Estimates, from a fitted model

Columns: ML-estimated α_L [10⁻⁶ K⁻¹]; ML-estimated enthalpy of formation ΔH_f [eV per atom]; ML-estimated highest optical phonon frequency [cm-1]; ML-estimated Debye temperature Θ_D [K]
Y4N2O3 is 8.6 -3.02 604 480
CrTe6Ge4O20 is 9.7 -1.49 874 330
VZnCl6.11F0.39 is 25.2 -1.32 484 180
Ba2DyAsSe6 is 15.2 -1.56 270 200
Ga0.94Sc0.06N is 4.4 -0.78 706 610
LuGaO3 is 8.0 -3.11 705 460
K0.01Rb0.99 is 65.8 -0.01 126 56
LiHoTe2 is 18.7 -1.46 214 200
rhombohedral K0.94In0.57Ni0.43O2 (#166) is 13.5 -1.62 568 390
CsSbTe2Se9 is 23.3 -0.24 261 150
Sr3N2 is 15.6 -0.70 426 290
Cu6Mg5 is 20.5 -0.10 306 360
SrAl2SiS6 is 11.4 -1.46 597 330
MnAl2H8 is 14.8 -0.06 2174 490
Fe2.9Zn0.4Sn is 15.5 0.00 270 300
Rh5SiB2 is 10.3 -0.54 625 370
MgN is 12.3 -0.69 882 710
Ru3CPt is 6.7 -0.01 548 390
Ge2I2O is 21.7 -0.67 670 150
Bi1.84B0.16O3 is 13.7 -1.38 888 230
orthorhombic YbIn2Pt (#63) is 15.2 -0.77 188 200
Si2MoRu2O9 is 5.1 -2.04 995 510
Cs4Pd3F14 is 30.5 -2.17 591 160
Zr0.11Sc0.89Al3 is 15.4 -0.48 340 580